Machine-learning estimates for possibly hypothetical materials.

When the (10-10) surface of Cu1 Hf2 N1 (P63/mmc) is calculated with ML-RPBE, the RPBE-calculated oxygen adsorption energy ΔE_O* is -2.56 eV.
We ran ML-r2SCAN with HSE06 band edges on the interface between FePt and Ge(001) (remark: this method failed a lab check) and found that its n-type Schottky barrier height is 0.62 eV.
When V_Zn in zinc monoarsenide (P-62m) (in the growth environment that most promotes this defect) is calculated with ML-r2SCAN+rVV10 with HSE06 band edges (remark: further charges may be stable), the ΔH_f (E_F = E_VBM + E_g/2) is 0.54 eV.
We ran ML-HSE06 on Co1 Se5 Y7 (Cmc21) and found that its predicted bandgap energy is 0.00 eV.
We ran ML-r2SCAN on Cu3HfO6 (R-3) and found that its formation enthalpy is -1.45 eV atom⁻¹.
When As1 Cd2 Sb3 Sn2 (C2) is calculated with ML-HSE06, the predicted bandgap energy is 0.17 eV.
When C3 Sb1 Y2 (Pc) is calculated with ML-PBEsol, the electron-phonon resistivity at 300 K is 39.7 μΩ·cm.
We ran ML-HSE06 on Cu1 Li15 O48 Ta16 (P-1) and found that its predicted bandgap energy is 2.58 eV.
When the (110) surface of In2 S1 Si1 (I-42d) (from the bulk band edges) is calculated with ML-r2SCAN, the ionization potential is 5.27 eV.
When F_O in K3 La1 O7 Si2 (P63/mmc) is calculated with ML-HSE06 (remark: further charges may be stable), the (+/0) level relative to the valence band maximum is 4.73 eV.
When the ZnTe(111)A/Bi2Te3(0001) heterojunction is calculated with ML-r2SCAN+rVV10 with HSE06 band edges, the band offset VBM(ZnTe) − VBM(Bi2Te3) is 0.83 eV.
We ran ML-r2SCAN and r2SCAN+rVV10 on Tl2(C2H2O4)(C2O4) (P21/c) and found that its ε(0) is 9.8.
When As3 Pd12 Sb1 Si2 (C2/m) is calculated with ML-r2SCAN, the plasma energy ħω_p is 3.63 eV.
When vacancy-mediated C self-diffusion in C1 Ir1 Y1 (P42/mmc) (path: the easiest) is calculated with ML-r2SCAN on a learned potential's paths, the barrier height for migration is 2.49 eV.
We ran ML-r2SCAN on amorphous yttrium-tungsten-zirconium (80 at.% Y, 11 at.% W and 9 at.% Zr) (remark: a learned potential made the glass) and found that its ρ is 5.55 g cm⁻³.
When GeS monolayer in contact with ZrSiS is calculated with ML-r2SCAN+rVV10 with HSE06 band edges (remark: this method failed a lab check), the n-type Schottky barrier height is 1.60 eV.